Within ML-r2SCAN, Ni3Cu7InZn4 (space group P4/mbm) is found to have an average imaginary part of the interband relative permittivity (800–2500 nm) of 28.8.
Within ML-r2SCAN, Zn2Sc5Nd2Ge2B12 (space group P-3m1) is found to have an average imaginary part of the interband relative permittivity (800–2500 nm) of 26.2.
Within ML-r2SCAN, NiMgSi (space group Pnma) is found to have an average imaginary part of the interband relative permittivity (800–2500 nm) of 37.1.
Co3TiMg4N8 (space group R-3m) was studied in ML-r2SCAN, where its average imaginary part of the interband relative permittivity (800–2500 nm) equals 7.8.
CuMgCa3 (space group P21/m) was studied in ML-r2SCAN, where its average imaginary part of the interband relative permittivity (800–2500 nm) equals 32.5.
Ca2Pd3B6 (space group Cmmm) was studied in ML-r2SCAN, where its average imaginary part of the interband relative permittivity (800–2500 nm) equals 31.0.
Within ML-r2SCAN, Zn4PdNa5 (space group P4/mmm) is found to have an average imaginary part of the interband relative permittivity (800–2500 nm) of 28.0.
YCu3Ga4 (space group P4/mmm) was studied in ML-r2SCAN, where its average imaginary part of the interband relative permittivity (800–2500 nm) equals 32.9.
Within ML-r2SCAN, Th2AuGe3 (space group Fmmm) is found to have an average imaginary part of the interband relative permittivity (800–2500 nm) of 34.1.
Within ML-r2SCAN, InTi3B2 (space group P63/mmc) is found to have an average imaginary part of the interband relative permittivity (800–2500 nm) of 25.2.
IrNa2O5 (space group C2/c) was studied in ML-r2SCAN, where its average imaginary part of the interband relative permittivity (800–2500 nm) equals 8.3.
Pd30Sn2Ag6Ca2Ba3 (space group C2/m) was studied in ML-r2SCAN, where its average imaginary part of the interband relative permittivity (800–2500 nm) equals 39.7.